Machine-learning estimates, not calculations

compound	method	remark	interface separation energy [J/m^2]
Fm-3m Th(100) on C2/m NbAs2(001)	ML-r2SCAN+rVV10	-	3.32
Pm-3m NbRh3(111) on a P4/nmm SmSF(001) substrate	ML-r2SCAN+rVV10	this method failed a lab check: work of separation	2.05
P42/nmc ZrO2(001) on R-3m NaHF2(01-12)	ML-r2SCAN+rVV10	-	0.64
Fm-3m Al(100) on Pnna SnWO4(010)	ML-r2SCAN+rVV10	this method failed a lab check: work of separation	0.41